Machine-learning estimates, not calculations

Q: What does estimated HSE06 give for the C_i defect with La occupying one Hf site as its nearest neighbour in zircon-type HfSiO4?
A: The binding energy of the complex formed via La_Hf(-1) + C_i(-2) → La_Hf–C_i(-3) is -0.4 eV.

Task: estimate the ML-estimated HSE06 result for Nb on the Zr sublattice paired with C on the Zr sublattice at nearest-neighbour distance in monoclinic ZrO2.
Answer: complex binding energy, C_Zr(-4) + Nb_Zr(-1) → C_Zr–Nb_Zr(-5) -0.02 eV

Q: What does ML-predicted HSE06 give for one Sr atom in place of a host Hf atom adjacent to Fe at a site normally held by Hf in HfO2 (Pca21)?
A: The binding energy with pair and constituents neutral is 0.83 eV.

Q: What does surrogate HSE06 give for the Zn_La substitutional defect in the first coordination shell of the N_O substitutional defect in hexagonal La2O3 (P-3m1)?
A: The charge-neutral pair binding energy is 1.84 eV.

Task: estimate the ML-HSE06 result for Li on Si's site next to interstitial C in α-quartz SiO2.
Answer: binding energy (positive if they attract) (Fermi level at the conduction band's bottom) -2.59 eV

Q: What does ML-estimated HSE06 give for the 1NN complex of Co at an interstitial site with an extra C atom between lattice sites in silicon?
A: The binding energy in the neutral charge state is 1.56 eV.

Task: estimate the ML-predicted HSE06 result for the Be_i defect paired with the Te_N substitutional defect at nearest-neighbour distance in wurtzite AlN.
Answer: complex binding energy with E_F at the valence band's top -1.57 eV

Task: estimate the estimated HSE06 result for Mg occupying one Si site and As on the Si sublattice on neighbouring sites in 4H-SiC (P63mc).
Answer: binding energy for E_F pinned at the valence band's top -0.15 eV

Q: What does surrogate HSE06 give for phosphorus substituting for gallium beside indium on the gallium site in hexagonal GaN?
A: The binding energy (positive if they attract) (between neutral defects) is 0.26 eV.

Q: What does ML-predicted HSE06 give for La on Hf's site next to O on Hf's site in HfZrO4 (Pc) (an ordered alloy)?
A: The energy gain upon La_Hf(0) + O_Hf(+2) → La_Hf–O_Hf(+2) is 1.01 eV.

Q: What does ML-HSE06 give for a complex of P replacing a Ge atom and S on the Ge site in zinc-blende SiGe (F-43m) (an ordered alloy)?
A: The binding energy with the Fermi level at the conduction band's bottom is 0.46 eV.

Task: estimate the ML-HSE06 result for C substituting for W in the first coordination shell of La substituting for W in 2H-WSe2.
Answer: reaction energy gain for C_W(-1) + La_W(-1) → C_W–La_W(-2) 0.83 eV